Ag2InCoSe4 [I-4]; ML-r2SCAN+rVV10 and r2SCAN; highest transverse thin-film piezoelectric coefficient e_31,f: 0.346 C m⁻²
Mg4Te3S [Pmn21]; ML-r2SCAN+rVV10 and r2SCAN; highest transverse thin-film piezoelectric coefficient e_31,f: 0.312 C m⁻²